Crystal	Functional	Remark	Work of separation [J/m²]
film of bcc Na(100) on rhombohedral CdCl₂(0001)	ML-r2SCAN+rVV10	this method failed a lab check	0.40
Pmc21 AlGaN2(100) [wurtzite (11-20)] on P63/mmc WSe2(0001)	ML-r2SCAN+rVV10	this method failed a lab check	0.43
film of chalcopyrite MgGeP₂(001) on tetragonal CuInSe₂(101)	ML-r2SCAN+rVV10	this method failed a lab check	1.25
film of rock-salt TbAs(100) on tetragonal Ga₂AsP(001) [zincblende (100)]	ML-r2SCAN+rVV10	this method failed a lab check	1.09
film of tetragonal PaAs₂(001) on tetragonal HfSiS(001)	ML-r2SCAN+rVV10	this method failed a lab check	0.50
film of L21 Co₂FeAl(110) on tetragonal CaO₂(001)	ML-r2SCAN+rVV10	this method failed a lab check	4.38
film of tetragonal NbP(001) on cubic In₂O₃(110)	ML-r2SCAN+rVV10	this method failed a lab check	3.27
film of monoclinic NbAs₂(001) on zircon-type YVO₄(100)	ML-r2SCAN+rVV10	this method failed a lab check	1.46
P63/mmc K3As(0001) on Pm-3m PbTiO3(100)	ML-r2SCAN+rVV10	this method failed a lab check	1.01
film of tetragonal AgAuF₄(110) on orthorhombic Zr₃AlN(001)	ML-r2SCAN+rVV10	this method failed a lab check	5.41
film of orthorhombic TiSi(210) on tetragonal Nb₃Si₂(110)	ML-r2SCAN+rVV10	this method failed a lab check	3.57
film of fcc Ag(100) on Heusler Co₂FeGa(100), coincidence cell 3	ML-r2SCAN+rVV10	this method failed a lab check	2.81
P63/mmc ZrNi3(0001) on Pnma BaBr2(100)	ML-r2SCAN+rVV10	this method failed a lab check	0.81
film of cubic LaPt₂(100) on cubic Cs₂PbCl₆(110)	ML-r2SCAN+rVV10	this method failed a lab check	2.17
film of hexagonal ZnO(101̄0) on tetragonal Cu₂HgSiTe₄(103)	ML-r2SCAN+rVV10	this method failed a lab check	0.83
film of cubic PbSe(110) on hexagonal Si₃N₄(101̄0)	ML-r2SCAN+rVV10	this method failed a lab check	1.42
film of α-Pt₂Si(101) on C40 NbGe₂(101̄0)	ML-r2SCAN+rVV10	this method failed a lab check	2.80
film of orthorhombic YGe₃(010) on cubic YN(100)	ML-r2SCAN+rVV10	this method failed a lab check	1.58
film of fcc Cu(100) on hexagonal InN(101̄0)	ML-r2SCAN+rVV10	this method failed a lab check	2.21
film of trigonal CaCd₂Sb₂(0001) on monoclinic Sb₂AsS₂(201̄)	ML-r2SCAN+rVV10	this method failed a lab check	0.50
film of tetragonal AgInSe₂(110) on spinel ZnRh₂O₄(110), coincidence cell 2	ML-r2SCAN+rVV10	this method failed a lab check	1.71
P21/m TiS3(001) on Fm-3m Li3Sb(110)	ML-r2SCAN+rVV10	this method failed a lab check	0.71
film of fcc Al(111) on orthorhombic BaZnF₄(010)	ML-r2SCAN+rVV10	this method failed a lab check	0.39
film of tetragonal Ba₂PbO₄(001) on trirutile MgTa₂O₆(100)	ML-r2SCAN+rVV10	this method failed a lab check	0.57
film of β-Ta₂N(101̄0) on palmierite-type Sr₃V₂O₈(0001)	ML-r2SCAN+rVV10	this method failed a lab check	1.78
film of cubic SnTe(110) on orthorhombic TcP₃(100)	ML-r2SCAN+rVV10	this method failed a lab check	1.05
film of cubic antiperovskite Ca₃PN(110) on hexagonal ZnO(101̄0)	ML-r2SCAN+rVV10	this method failed a lab check	1.56
film of bcc W(110) on chalcopyrite AgInTe₂(110)	ML-r2SCAN+rVV10	this method failed a lab check	2.09
film of rhombohedral Ge₄As₂Te₇(0001) on zinc-blende ZnTe(111)B, coincidence cell 2	ML-r2SCAN+rVV10	this method failed a lab check	0.34
film of cubic RuAl(110) on cubic ZnAl₂O₄(110)	ML-r2SCAN+rVV10	this method failed a lab check	1.65
film of fluorite CaF₂(110) on monoclinic InTaO₄(010)	ML-r2SCAN+rVV10	this method failed a lab check	1.00
film of cubic KMgF₃(100) on tetragonal CdZnTe₂(100) [zincblende (110)]	ML-r2SCAN+rVV10	this method failed a lab check	0.23